{"formula": "cubic CaTe (calcium monotelluride)", "sg": "Fm-3m", "xc": "ML-hybrid DFT (HSE06)", "high-frequency dielectric constant": 5.8}
{"formula": "rhombohedral BBe4PS4", "sg": "R3m", "xc": "ML-DFT (r2SCAN)", "high-frequency dielectric constant": 5.7}
{"formula": "Ca(BF4)F", "sg": "C2/c", "xc": "ML-hybrid DFT (HSE06)", "high-frequency dielectric constant": 1.9}
{"formula": "CaMg3Ti2Sn2O12", "sg": "P1", "xc": "ML-HSE06, on the structure from HSEsol", "electronic contribution to the relative permittivity at the HSE06 level": 4.0}
{"formula": "Ba2Ge4Te3Se7", "sg": "F-43m", "xc": "ML-DFT (r2SCAN)", "high-frequency dielectric constant ε∞ (r2SCAN)": 7.2}
{"formula": "rhombohedral FeLaO9W2", "sg": "R3m", "xc": "ML-DFT (r2SCAN)", "high-frequency dielectric constant ε∞ (r2SCAN)": 4.4}
{"formula": "trigonal CoO5Zn4", "sg": "P3m1", "xc": "ML-hybrid DFT (HSE06)", "high-frequency dielectric constant": 3.9}
{"formula": "monoclinic B3O6Sn", "sg": "P2", "xc": "ML-hybrid DFT (HSE06)", "high-frequency dielectric constant": 2.9}
{"formula": "trigonal ordered Sn0.5Ge0.5Se2O8", "sg": "P-3", "xc": "ML-DFT (r2SCAN)", "high-frequency dielectric constant": 3.0}
{"formula": "rhombohedral Bi2ErO6Sc", "sg": "R-3", "xc": "ML-DFT (r2SCAN)", "high-frequency dielectric constant ε∞ (r2SCAN)": 5.4}
{"formula": "tetragonal AlIn2P3", "sg": "I-4m2", "xc": "ML-DFT (r2SCAN)", "high-frequency dielectric constant": 9}
{"formula": "Sc2Sn2O5", "sg": "R-3m", "xc": "ML-hybrid DFT (HSE06)", "high-frequency dielectric constant": 5.0}
{"formula": "CuCoGaO4", "sg": "Imma", "xc": "ML-r²SCANh", "high-frequency dielectric constant": 5.1}
{"formula": "ZnBeTe2", "sg": "P-4m2", "xc": "ML-HSEsol", "high-frequency dielectric constant": 7.1}
{"formula": "rhombohedral CaI2 (calcium diiodide)", "sg": "R-3m", "xc": "ML-hybrid DFT (HSE06)", "high-frequency dielectric constant": 3.5}
{"formula": "orthorhombic Co3Nb3O19PSc3", "sg": "Pnma", "xc": "ML-DFT (r2SCAN)", "high-frequency dielectric constant ε∞ (r2SCAN)": 5.5}